Approximate values from a learned model for materials that may not exist

[ML-r2SCAN+rVV10 with HSE06 band edges] Bi(0001) on La-ended La2SiO5(010) (X1 oxyorthosilicate structure): electron barrier = 2.87 eV
[ML-r2SCAN+rVV10] film of Al(111) on MoO3(100) (molybdite type) (remark: this method failed a lab check): work of separation = 1.80 J/m²
[ML-r2SCAN+rVV10 with HSE06 band edges] CsS(101) [Immm]/CuGaS2(101) [I-42d] interface: valence offset (film less substrate) = -0.07 eV
[ML-r²SCAN] crystalline Zr3YN4 on amorphous HfO2 (remark: a learned potential made the glass): unrelaxed work of separation = 2.26 J/m²
[ML-r²SCAN] W(Y) alloy at 850 K: free energy of segregation to grain boundaries = -1.85 eV
[ML-r2SCAN+rVV10 with HSE06 band edges] NaLuS2(0001) [R-3m]/ZnAl2S4(110) [Fd-3m] interface: valence offset (film less substrate) = 2.34 eV
[ML-r2SCAN+rVV10] In4Tl2GeSe8 (space group P4, No. 75): mean lattice thermal conductivity with one isotope of each element at 300 K by the Boltzmann equation in r2SCAN = 0.40 W/(m K)
[ML-r²SCAN] AlNb2C (space group P6_3/mmc, No. 194), (21-30) facet: surface energy = 2.44 J/m²